ML-HSE06 with spin-orbit coupling where it matters, averaged at 300 K, over all directions gives ScB3S6 (P2/m) a HSE06 mean hole effective mass mh* of 1.0 m_e. ML-r2SCAN+rVV10 gives cubic AlAs(110) covered by rhombohedral RbYS2(10-14) (remark: this method failed a lab check) a work of separation of 0.6 J/m². ML-r2SCAN predicts that BaAlGe (P-6m2) has a direction-averaged coefficient of linear thermal expansion (CLTE) at room temperature of 16 ppm/K. ML-r2SCAN gives LaPd2In3 (P6/mmm) a predicted energy gap of 0.0 eV.